Surrogate-model predictions

At the estimated r2SCAN+rVV10 level, a ZrSi₂(010)/NiSb₂(010) junction shows a work of separation of 2.15 J/m².

At the estimated r2SCAN+rVV10 level, a Ti₃AlN(110)/Ba₃MgNb₂O₉(101̄2) junction (remark: this method failed a lab check: work of separation) shows a work of separation of 2.51 J/m².

According to estimated r2SCAN+rVV10, a BaHBr(001)/cubic SrZrO₃(100) junction has a work of separation of 0.46 J/m².

According to estimated r2SCAN+rVV10, a LuMg(110)/hexagonal GaN(112̄0) junction (remark: this method failed a lab check: work of separation) has a work of separation of 2.65 J/m².

At the estimated r2SCAN+rVV10 level, Ca(001) on CoSi2(110) (fluorite structure) (remark: this method has passed no lab check, and failed one on pairs that react) shows a work of separation of 2.31 J/m².

At the estimated r2SCAN+rVV10 level, an Au(110)/W₅Si₃(110) junction shows a work of separation of 3.28 J/m².

According to estimated r2SCAN+rVV10, a HfS₂(0001)/BaHBr(001) junction has a work of separation of 0.27 J/m².

At the estimated r2SCAN+rVV10 level, P63/mmc Pt2B(0001) on Fm-3m K2SiF6(111) (remark: this method failed a lab check: work of separation) shows a work of separation of 0.34 J/m².

At the estimated r2SCAN+rVV10 level, Fm-3m PbS(111) on C2/c Bi2Se3O10(100) shows a work of separation of 0.29 J/m².

At the estimated r2SCAN+rVV10 level, a ScNi₂(110)/LiPd(101̄0) junction shows a work of separation of 3.73 J/m².

At the estimated r2SCAN+rVV10 level, a NiB(010)/Gd₂O₃(110) junction (remark: this method failed a lab check: work of separation) shows a work of separation of 1.1 J/m².

According to estimated r2SCAN+rVV10, a Nb₂AlC(0001)/PdGe(111) junction has a work of separation of 4.04 J/m².

According to estimated r2SCAN+rVV10, a LaRh(001)/LiI(100) junction (remark: this method failed a lab check: work of separation) has a work of separation of 0.63 J/m².

According to estimated r2SCAN+rVV10, a TaMoN(001)/BaHfN₂(001) junction (remark: this method failed a lab check: work of separation) has a work of separation of 0.77 J/m².

At the estimated r2SCAN+rVV10 level, Pm-3m ScPd3(111) on Fm-3m Li2S(110) (remark: this method failed a lab check: work of separation) shows a work of separation of 1.22 J/m².

According to estimated r2SCAN+rVV10, a RuAl(100)/rhombohedral LaAlO₃(112̄0) junction (remark: this method failed a lab check: work of separation) has a work of separation of 2.02 J/m².